Estimates from a network trained on simulations for known or invented materials.

crystal & theory & density (d) [g/cm³] \\
\hline
non-crystalline Te$_{66}$As$_{22}$Ga$_7$Si$_5$ & an ML model of a learned potential & 5.27 \\
non-crystalline Ga$_{53}$Te$_{27}$As$_{20}$ & an ML model of a learned potential & 5.03 \\
non-crystalline Te$_{39}$Ge$_{30}$As$_{23}$Sb$_8$ & an ML model of a learned potential & 5.34 \\
non-crystalline P$_2$O$_5$–SiO$_2$–Sc$_2$O$_3$ (63.8 mol% P$_2$O$_5$, 27.6 mol% SiO$_2$, 8.6 mol% Sc$_2$O$_3$) & an ML model of a learned potential & 2.64 \\
non-crystalline SiO$_2$–La$_2$O$_3$–TiO$_2$ (65.4 mol% SiO$_2$, 28.2 mol% La$_2$O$_3$, 6.4 mol% TiO$_2$) & an ML model of a learned potential & 4.31 \\
non-crystalline Se$_{58}$Sb$_{27}$Te$_{15}$ & an ML model of a learned potential & 5.22 \\
non-crystalline Al$_{0.55}$Si$_{0.45}$O$_{1.13}$N$_{0.4}$ & an ML model of a learned potential & 2.78 \\
a-SiMgOxNy (Si:Mg = 84:16, O:N = 73:27) & an ML model of a learned potential & 2.57 \\